Estimated by a model fitted to DFT

compound, method, ideal work of separation (W_sep) [J m-2]
TiS3(10-1)/Na3Sb(10-10) junction, ML-estimated r2SCAN+rVV10, 0.54